Properties predicted by machine learning (not calculations)

With ML-r²SCAN+U, with HSE06's ε∞, we obtain for Mn2GeO6 [C2/m] a static εr of 14.0.
Calculations on MnTaO3 [Ibca] with ML-r²SCAN+U and HSE06 yield a static εr of 24.2.
With ML-r²SCAN and r²SCAN+rVV10, we obtain for SrLaAgSeS2 [Cmcm] a static εr of 14.6.
With ML-r²SCAN+U and HSE06, we obtain for BiV3O6 [P212121] a static εr of 25.0.
Calculations on Na5HfAl2AgF16 [P-1] with ML-DFT (r2SCAN) yield a static εr of 8.5.
Calculations on TlSbB2O6 [F-43m] with ML-DFT (r2SCAN) yield a static εr of 12.1.
With ML-DFT (r2SCAN), we obtain for MnP4O12 [P21/c] a static εr of 6.9.
Calculations on Mg4EuO(BO3)3 [Cm] with ML-r²SCAN and HSE06 yield a static εr of 9.5.
With ML-r²SCAN+U and HSE06, we obtain for SrMnN2 [P21/c] a static εr of 21.9.
Calculations on K2ZnCr4O14·2H2O [P-1] with ML-DFT (r2SCAN) yield a static εr of 6.36.
With ML-r²SCAN and r²SCAN+rVV10, we obtain for Cs3K2GaBr8 [Fmm2] a static εr of 5.99.
With ML-r²SCAN and HSE06, we obtain for KNdW2O8 [I-4] a static εr of 10.0.
With ML-DFT (r2SCAN), we obtain for LiAl3O5 [Pnnm] a static εr of 9.7.
With ML-r²SCAN+U and HSE06, we obtain for FeMn(PO4)2 [P21/m] a static εr of 9.3.
Calculations on SnMg2 [R-3m] with ML-r²SCAN and r²SCAN+rVV10 yield a static εr of 20.8.
With ML-DFT (r2SCAN), we obtain for CoH4C6O3 [P-1] a static εr of 4.30.
Calculations on MnSbSe2I [C2/m] with ML-r²SCAN+rVV10 and PBEsol+U yield a static εr of 34.2.
With ML-r²SCAN and r²SCAN+rVV10, we obtain for Mn2TeSe [P-6m2] a static εr of 21.6.
With ML-r²SCAN+U and HSE06, we obtain for CuMgF4 [Cmmm] a static εr of 5.54.
With ML-DFT (r2SCAN), we obtain for CdInO(BO3) [Pnma] a static εr of 10.0.
With ML-r²SCAN and HSE06, we obtain for TmZnAsO [P4/nmm] a static εr of 23.1.
With ML-r²SCANh, we obtain for Ni4Ta2O9 [P1] a static εr of 14.1.
Calculations on Cu2MgSnS4 [Pmn21] with ML-DFT (r2SCAN) yield a static εr of 9.8.
Calculations on Cs2LiV4Sb3O16 [P21/m] with ML-DFT (r2SCAN) yield a static εr of 12.0.
With ML-r²SCAN and r²SCAN+rVV10, we obtain for Na15Cd2In2Ge6Se20 [P-1] a static εr of 13.1.
Calculations on Fr2NaMoF6 [Fm-3m] with ML-PBEsol+U yield a static εr of 7.0.
Calculations on MnSc2S4 [Fd-3m] with ML-r²SCAN+U and PBEsol+U yield a static εr of 15.0.
Calculations on BaCo2F6 [P-31m] with ML-r²SCAN+U and HSE06 yield a static εr of 7.1.
Calculations on SrZrGeO5 [C2/c] with ML-DFT (r2SCAN) yield a static εr of 20.7.
With ML-PBE0, we obtain for Y4MgTi2NiO12 [P21/c] a static εr of 23.8.
Calculations on K4Sr8Se4O23 [P1] with ML-DFT (r2SCAN) yield a static εr of 11.9.
Calculations on MoSiV3O11 [R-3c] with ML-r²SCAN+U and HSE06 yield a static εr of 13.8.